Estimates, from a fitted model

# ML-estimated thermal conductivity [W/mK]; ML-estimated Young's modulus [GPa]; ML-estimated melting point [K]; ML-estimated incompressibility [GPa]
CdZnAl<sub>2</sub>S<sub>5</sub> [I4/mcm, No. 140] is 1.75, 72, 1300, 62
Ga<sub>2</sub>Na<sub>2</sub>CsSb<sub>3</sub> is 1.23, 27, 920, 22.8
BaAgF<sub>3</sub> is 1.19, 46, 1100, 57
Fe<sub>1.71</sub>Mg<sub>0.29</sub>GeSe<sub>4</sub> is 1.99, 56, 1100, 44.7
Tm<sub>2</sub>Co<sub>0.72</sub>Ni<sub>11.28</sub>As<sub>7</sub> is 3.43, 160, 1400, 154
TmLiTe<sub>2</sub> is 1.56, 53, 1600, 35.1
MgH<sub>1.86</sub>F<sub>0.14</sub> is 6.5, 90, 1000, 55
NbRhSb is 5.9, 140, 1700, 157
In<sub>0.47</sub>Ga<sub>0.53</sub>As is 10.2, 90, 1200, 65
CaNaSb is 2.18, 53, 1300, 33.2
Hf<sub>0.72</sub>Y<sub>0.28</sub>O<sub>1.926</sub> is 2.75, 240, 2700, 175
Ca8Sn3Ge is 0.96, 49, 1600, 35.8
BiMgCs is 1.97, 28, 1000, 18.4
Zn<sub>3</sub>K<sub>2</sub>Te<sub>4</sub> is 0.96, 31, 1100, 24.0
SnMgCeAs<sub>3</sub> is 1.89, 80, 1300, 62
Dy<sub>0.16</sub>Sc<sub>0.84</sub>AgGe is 2.19, 140, 1600, 99
GaMg<sub>2</sub>YSe<sub>5</sub> [Cmc2<sub>1</sub>, No. 36] is 1.22, 63, 1300, 49.9
PdSn<sub>2</sub>Cl<sub>6</sub> is 0.88, 21, 500, 18.1
BiP is 7.7, 59, 770, 43.8
SrS<sub>3</sub>CoBiF is 0.91, 67, 1200, 47.8
ZnTe<sub>0.3</sub>Se<sub>0.7</sub> is 6.3, 72, 1600, 61
Pd<sub>3</sub>Sb is 14.4, 90, 1300, 150
Er<sub>3</sub>LaSr<sub>4</sub>O<sub>10</sub> is 1.21, 150, 2200, 108
O<sub>1.926</sub>Ti<sub>0.75</sub>Y<sub>0.25</sub> is 2.31, 200, 1900, 168